Surrogate-model predictions

Q: What does ML-r2SCAN+rVV10 give for I4/mcm V5Si3(110) deposited on R-3m SrNiF6(10-10) (remark: this method failed a lab check: work of separation)?
A: The work of separation is 4 J/m².